Machine-learning estimates for materials that may not exist (not calculations).

R-3m NaHF2(01-12) on I4/mcm Ba3SiO5(001) by ML-r2SCAN+rVV10 with HSE06 band edges -> valence band offset ΔE_v (positive if lower in Ba3SiO5) -6.11 eV
α-Al(100) on orthorhombic silver thiophosphate (110) by ML-r2SCAN+rVV10 (remark: this method failed a lab check) -> ideal work of separation (W_sep) 0.94 J m-2
IrMn [P4/nmm], (001) surface by ML-RPBE -> E_ad of C using RPBE 1.64 eV
hafnium metal [P6_3/mmc], isolated Mo solute atom by ML-r2SCAN meta-GGA -> solution energy E_sol (elemental solute reference) 1.16 eV
bilayer Ta2NiSe6 by ML-r2SCAN+rVV10 (remark: this method failed a lab check) -> work of adhesion (W_ad) 0.336 J m-2
AcOSe [P2_1/c] by ML-r2SCAN+rVV10 -> estimated band-gap energy 1.03 eV
amorphous As27Ge23Te50 by ML-r2SCAN+rVV10 (remark: a learned potential made the glass) -> elastic modulus (E) 22.6 GPa
rock salt-structured hafnium carbide (110)–cadmium(0001) interface by ML-r2SCAN+rVV10 (remark: this method failed a lab check) -> separation work 2.47 J m-2